Estimated by a model fitted to DFT

At the ML-estimated r²SCAN+rVV10 level, hexagonal Re(0001) deposited on tetragonal RbAlF4(001) (remark: this method failed a lab check: work of separation) shows a work of separation of 0.21 J/m².

At the ML-estimated r²SCAN+rVV10 level, fcc Au(111) deposited on monoclinic ScNbO4(010) (remark: this method failed a lab check: work of separation) shows a work of separation of 0.62 J/m².

At the ML-estimated r²SCAN+rVV10 level, tetragonal HfH2(101) deposited on orthorhombic V2B3(111) shows a work of separation of 3.34 J/m².

According to ML-estimated r²SCAN+rVV10, hexagonal Hf5Al3N(10-10) deposited on perovskite YScO3(001) (remark: this method failed a lab check: work of separation) has a work of separation of 1.98 J/m².

At the ML-estimated r²SCAN+rVV10 level, fcc Ag(100) deposited on hexagonal Hf5Al3N(10-10) shows a work of separation of 2.57 J/m².

At the ML-estimated r²SCAN+rVV10 level, orthorhombic Sr2Ta2O7(010) deposited on cubic ZnAl2O4(100) shows a work of separation of 1.29 J/m².

According to ML-estimated r²SCAN+rVV10, P-62m Pd2Ge(10-10) on I-42d CuGaSe2(110) (remark: this method failed a lab check: work of separation) has a work of separation of 1.29 J/m².

At the ML-estimated r²SCAN+rVV10 level, bcc Na(110) deposited on TiO2(101) (P4_2/mnm) (remark: this method failed a lab check: work of separation) shows a work of separation of 1.34 J/m².

At the ML-estimated r²SCAN+rVV10 level, I4/mmm K2MgH4(001) on I41/amd BaCu2O2(001) shows a work of separation of 1.18 J/m².

According to ML-estimated r²SCAN+rVV10, C15 MgCu2(100) deposited on SiO2(001) (I-42d) (remark: this method failed a lab check: work of separation) has a work of separation of 3.08 J/m².

At the ML-estimated r²SCAN+rVV10 level, tetragonal ZrAl3(001) deposited on TaN(11-20) (P-62m) shows a work of separation of 2.9 J/m².

At the ML-estimated r²SCAN+rVV10 level, fcc Ag(100) deposited on tetragonal CdAs2(110) (remark: this method failed a lab check: work of separation) shows a work of separation of 1.16 J/m².